Predictions of a model fitted to DFT for real and hypothetical materials (not simulated directly):

With ML-r²SCAN+rVV10, we obtain for Zn0.35In0.29Sn0.19Ga0.17O1.42 glass (remark: a learned potential made the glass) a dens. of 6.21 g/cm^3.
With ML-r²SCAN with HSE06 band edges, we obtain for a Sb-on-Ge substitution (Sb_Ge) in SrGa2Ge2O8 in P21/c, monoclinic (remark: further charges may be stable) an acceptor ionization energy (0/-1) of 3.82 eV.